compound	symmetry	system	method	remark	result
Br48 Er7 La1 Na24	No. 2	-	ML-r2SCAN+rVV10	-	hole mass 8.0 m_e
a-Al0.6Mg0.4O1.3/germanium	-	-	ML-r2SCAN with hybrid band edges	a learned potential made the glass; this method failed a lab check	electron barrier 2.68 eV
(1-10)-oriented F40 In1 Rh7 Sr8 surface	No. 2	-	ML-DFT-r2SCAN	-	surface energy 0.59 J/m²
Fm-3m SrO(100) on I4/mmm PbF4(001)	-	-	ML-r2SCAN+rVV10	this method failed a lab check	work of separation 1.07 J/m²
Cu2 Ge1 K2 S4	No. 13	Cu(Ge) defect	ML-DFT-HSE06	further charges may be stable	transition level above valence band (0/-1) 0.70 eV
gallium phosphide (110)/Gd3Si5 interface	-	-	ML-DFT-r2SCAN	-	interface energy -0.11 J/m²
lanthanum copper oxysulfide (102) on a barium telluride (100) substrate	-	-	ML-r2SCAN+rVV10	this method failed a lab check	work of separation 0.70 J/m²
Mg4ZnTe5	C2/m	-	ML-DD-RSH-CAM with spin-orbit coupling	-	estimated band gap 1.31 eV
non-crystalline Al13.8Si13.4Y10.1O62.7	-	-	ML-DFT-HSE06	a learned potential made the glass	estimated gap with tail states 5.62 eV
Hg0.6875Zn0.3125S0.1875Se0.8125–HgxCd1−xSe (x = 0.6875) heterointerface grown on GaSb(001)	-	-	ML-HSE06 + spin-orbit coupling	this method failed a lab check	hole barrier from the first layer into the second -0.01 eV
Rb2SnAs2O6	P-3m1	(10-10) surface	ML-DFT-r2SCAN	-	ionization energy 4.69 eV
β-AlInxGa1−xO3 (x = 0.25)–β-(InxGa1−x)2O3 (x = 0.25) heterointerface grown on β-Ga2O3(001)	-	-	an ML model of a dielectric-dependent hybrid + spin-orbit coupling	this method failed a lab check	hole barrier from the first layer into the second -0.27 eV
Ba1 Ga1 La1 O6 Zr1	No. 7	-	ML-DFT-r2SCAN	-	static dielectric constant 29.4
C9H4S4	C2/c	-	ML-r2SCAN+rVV10	without LO-TO splitting	highest zone-center phonon 2918 cm⁻¹
Mg2Ta2O7	Cmcm	(010) surface	ML-DFT-r2SCAN	-	ionization energy 7.34 eV
non-crystalline Ti21.3B13.1Zr1.1O64.5	-	-	ML-r2SCAN+rVV10	a learned potential made the glass	Young's modulus 91 GPa
non-crystalline Al23.3La9.7Hf5.8O61.2	-	-	ML-DFT-r2SCAN	a learned potential made the glass	static dielectric constant 14.4
BiFe(SO3)3	P212121	-	ML-r2SCAN+U	-	hole mass 9.7 m_e
In3 Pt12 W1	No. 123	-	ML-DFT-r2SCAN	-	plasma frequency 2.64 eV
P3 Si1 Zr4	No. 187	-	ML-DFT-r2SCAN	-	shear modulus 77 GPa
Ba4 Lu5 O30 Ra6 W5	No. 71	-	ML-r2SCAN+U	-	hole mass 4.0 m_e
Na4V2O8·4H2O	P21/c	(100) surface	ML-r2SCAN+rVV10	-	surface energy 0.46 J/m²
non-crystalline GeTeSe (atomic ratio Ge:Te:Se = 9:35:56)	-	-	ML-r2SCAN+rVV10	a learned potential made the glass	density 4.86 g/cm³
LiLaMg2SnSe11	P1	-	ML-r2SCAN+rVV10	-	formation energy -0.94 eV per atom